Estimates, from a fitted model

For each compound: ML-estimated indentation hardness [GPa]; ML-estimated coefficient of thermal conductivity [W/(m K)]; ML-estimated atomic volume [Å³]
GeY2 is 3.65 3.8 25.5
Nd2ErSi2 is 4.30 5.5 24.7
Sr2InI7 is 0.76 0.38 42.3
SiZr3 is 9.5 6.6 20.3
BaNdCuS3 is 2.73 1.2 23.9
Cr2CuC2 is 9.5 12 9.66
Y0.51Er0.49Ni2 (Fd-3m, cubic) is 5.7 17 15.26
Na2CaMg2AgSb3 is 2.53 1.2 26.6
MnO0.01S1.99 is 4.93 3.7 18.92
CaIr4P11Sn is 11.2 6.0 16.54
BaGa2SiTe6 is 2.88 0.62 32.9
ScNbMnVGe is 7.4 5.8 16.17
lutetium gallium garnet (Lu3Ga5O12) is 14.7 7.4 11.35
K9YTe6 is 0.60 0.9 40.6
YbTa2Si2 is 10.9 16 17.71
silver hydride (AgH) is 1.14 3.5 11.25
Re7Ni3 is 8.1 38 13.51
CeCoBi is 3.76 1.8 23.6
B4OsSm is 21.1 18 10.57
Y5Cd5Ga6Fe4Sn12 is 3.34 12 21.3
SmGe2Rh2 is 5.6 18 17.62
OBi is 2.12 17 17.99
BaGd3Cu20Ag2 is 4.53 30 15.62
SmPt2Ge2 is 4.27 15 18.41
Dy2Ru3Sb5 is 4.27 8 21.3
Cr2.96Pt1.04 (Pm-3n, cubic) is 7.9 7.1 13.00
GdHfO4 is 9.3 2.5 13.02
Sr3Nb2CdO9 is 7.1 1.8 13.60
Hf0.37Nb0.63B2 is 21.5 80 9.19
Hf3Co is 6.1 3.2 19.22
Ni0.4Fe0.3Co0.1Cr0.2 (Fm-3m, cubic) is 1.60 31 11.78
TiSe3O8 is 3.44 1.7 13.62